Rough figures, taken from calculations and perturbed at random

approximate HSE run on zinc-blende GaAs in F-43m, Ga on As's site next to N on As's site finished: binding energy (positive if they attract) (between neutral defects) = 0.31 eV